InSiTe (space group R-3m, no. 166), F_Te, in the growth environment that most promotes this defect by ML-r2SCAN+rVV10 with HSE06 band edges (remark: further charges may be stable) => formation energy ΔE_f with the Fermi level at the center of the bandgap 1.20 eV
Ti4HN3 (space group C2/m) by ML-DFT (r2SCAN) => enthalpy of formation -1.58 eV atom⁻¹
Th2CAs (space group Fd-3m, no. 227) by ML-r2SCAN+rVV10 => enthalpy of formation -1.00 eV atom⁻¹
La (space group P63/mmc), dilute Mg solute by ML-DFT (r2SCAN) => solution energy referenced to the solute's elemental chemical potential -0.10 eV
K2Te3O7 (space group P-1) by ML-DFT (r2SCAN) => high-frequency dielectric constant ε_∞ 3.41
Mg3ZnSi3As6S (space group P-1, no. 2) by ML-r2SCANh (remark: without LO-TO splitting) => highest optical phonon frequency at Γ 438 cm-1
keutschite (AgCu2AsS4), O_As by ML-hybrid DFT (HSE06) (remark: further charges may be stable) => ε(0/1+) − E_v 0.46 eV
single-layer GeSe contacted by Ga(010) by ML-r2SCAN+rVV10 => work per unit area to rigidly separate the interface 1.20 J/m²
crystalline Mo3Ru on amorphous Al2O3 with 4.5 O/nm² between them by ML-DFT (r2SCAN) (remark: a learned potential made the glass) => unrelaxed W_ad 2.11 J/m²
TaNb2Mo(1 1 1) surface (space group C2/m, no. 12) by ML-DFT (r2SCAN) => specific surface energy 2.64 J/m²
Li2CN2 (space group I4/mmm, no. 139), Cu_Li by ML-r2SCAN with HSE06 band edges (remark: further charges may be stable) => ε(0/1+) − E_v 1.06 eV
δ-Lu6UO12, H_i by ML-DD-RSH-CAM (remark: further charges may be stable) => ε(0/1+) − E_v 2.96 eV